Estimated by a model fitted to DFT

Formula, Symmetry, System, Theory, Remark, Result
4H-SiC, P63mc, tin on the carbon site beside gallium at a silicon site, ML-HSE06, shallow levels aren't counted, transition level above valence band (0/-1) 1.6 eV
monoclinic HfO2, P21/c, Cu_Hf-Ti_Hf complex, ML-estimated HSE06, shallow levels aren't counted, ε(-3/-4) above the valence band maximum 4.53 eV